Task: estimate the ML-r2SCAN+rVV10 result for amorphous (ZrO2)0.85(SnO2)0.15 (remark: a learned potential made the glass).
Answer: Young's modulus 137 GPa

Q: What does an ML model of the study of adsorption in HSE06 (starting from r2SCAN's structures) give for the (2 0 -1) MnCaLi2O4 surface (P2/m)?
A: The HSE06 adsorption energy of OH is 1.2 eV.

Task: estimate the ML-DFT (r2SCAN) result for MnMoSrP2 (I-4m2).
Answer: predicted energy band gap 0.0 eV

Task: estimate the ML-r2SCAN+rVV10 result for amorphous La0.46Sn0.4Hf0.14O1.446N0.216 (remark: a learned potential made the glass).
Answer: Young's modulus 97 GPa

Task: estimate the ML-DFT (r2SCAN) result for the a-HfSiO4–OsRh interface, with 7 O/nm² at the interface (remark: a learned potential made the glass; this method failed a lab check).
Answer: effective metal work function 6.1 eV

Task: estimate the ML-r2SCAN+rVV10 result for amorphous In–W–Zr–O (19.1 at.% In, 10.6 at.% W, 3.3 at.% Zr and 67 at.% O) (remark: a learned potential made the glass).
Answer: Young's modulus 80 GPa

Task: estimate the ML-DFT (r2SCAN) result for Pt6Ru5Ti (Immm).
Answer: predicted energy band gap 0.0 eV

Q: What does ML-r2SCAN+rVV10 give for the Co2MnSn(100) (Fm-3m)/BaPbO3(121) (Imma) interface (remark: this method failed a lab check)?
A: The work of interfacial separation is 3.4 J m⁻².

Task: estimate the ML-r2SCAN+rVV10 result for the (10-13) Re2BeO8 surface (P-3m1).
Answer: E_vac − E_VBM 9.0 eV

Task: estimate the ML-DFT-PBEsol result for MgAlNiPt2Rh (P-1).
Answer: bulk resistivity at room temperature 17 micro-ohm cm

Task: estimate the ML-r2SCAN+rVV10 with HSE06 band edges result for P-3m1 Pr2O3(0001) on P42/nmc HfO2(100), fit 2 (remark: 4f levels left out).
Answer: valence band lineup (Pr2O3 measured from HfO2) 0.4 eV

Task: estimate the ML-r2SCAN+rVV10 result for Cu(001) deposited on wolframite-structured InTaO4(−111) (remark: this method failed a lab check).
Answer: work of separation (WoS) 1.3 J m⁻²